Estimated by a model fitted to DFT

Formula & Method & Remark & W_sep [J/m²] \\
\hline
CsCuO(110)/CaPdF6(11-20) & ML-r2SCAN+rVV10 & - & 1.19 \\
R-3m HgIn(10-14) on Fm-3m LiCl(100) & ML-r2SCAN+rVV10 & this method failed a lab check: work of separation & 0.29 \\
SiS2(110)/YOF(01-12) & ML-r2SCAN+rVV10 & - & 0.2 \\
Rh(001) deposited on Y2SiO5(001) (X2 oxyorthosilicate type) & ML-r2SCAN+rVV10 & this method failed a lab check: a work of adhesion's change between two substrates & 1.3 \\
V3S(110)/RuAl(100) & ML-r2SCAN+rVV10 & - & 4.7 \\
P6/mmm LaZn5(0001) on P6422 TaSi2(0001) & ML-r2SCAN+rVV10 & - & 3.1 \\
cubic CuI(111)B/YSF(0001) & ML-r2SCAN+rVV10 & - & 0.38 \\
Li3Sb(110)/MgSe(100) & ML-r2SCAN+rVV10 & - & 0.54 \\
ZnSnSb2(101)/CaCrO4(100) & ML-r2SCAN+rVV10 & - & 0.53 \\
Nb(110)/Co2Al9(001) & ML-r2SCAN+rVV10 & - & 3.89 \\
Sm(0001)/Rb2PtCl6(111) & ML-r2SCAN+rVV10 & this method failed a lab check: work of separation & 2.03 \\
orthorhombic perovskite BaTiO3(010)/K2Te(111) & ML-r2SCAN+rVV10 & - & 0.27 \\
Fe(100)/A15 W(100) & ML-r2SCAN+rVV10 & - & 4.99 \\
CaZn2P2(10-11)/GdNbO4(110) & ML-r2SCAN+rVV10 & - & 0.77 \\
Ti3SiC2(0001)/LuMg(100) & ML-r2SCAN+rVV10 & - & 3.69 \\
ZrSi2(010)/HfGe2(010) & ML-r2SCAN+rVV10 & - & 4.13 \\
Zr5Te4(110)/BaF2(111) & ML-r2SCAN+rVV10 & this method failed a lab check: work of separation & 0.65 \\
HoTl(110)/La2Hf2O7(110) & ML-r2SCAN+rVV10 & this method failed a lab check: work of separation & 1.21 \\
TaGe2(10-10)/Hf5Al3N(10-10) & ML-r2SCAN+rVV10 & - & 3.01 \\
Pm-3m PrHg(110) on I4/mcm Cr5B3(101) & ML-r2SCAN+rVV10 & - & 3.2 \\
NdCd(100)/VIr3(111) & ML-r2SCAN+rVV10 & - & 3.78 \\
Li(110) deposited on Mo-terminated Mo2B(001) (CuAl2 type) & ML-r2SCAN+rVV10 & this method has passed no lab check, and failed one on pairs that react & 2.17 \\
Be(0001)/Gd2BiO2(101) & ML-r2SCAN+rVV10 & - & 1.42 \\
R-3m NaYS2(10-14) on Cmcm Sr3Sn2O7(100) & ML-r2SCAN+rVV10 & - & 1.46 \\